Compound  Space group  Theory  F_vib(1000 K) [meV/atom]
Cs2ReI6  P-1  ML-r2SCAN+rVV10  -618